ML estimates for known or invented materials:

1. Co4 Cu1 Ni4(211) surface in I4/mmm: ML-DFT (r2SCAN) E_surf 2.42 J/m^2
2. Hf1 K1 La1 S4(111) surface in Pmma: ML-DFT (r2SCAN) E_surf 0.45 J/m^2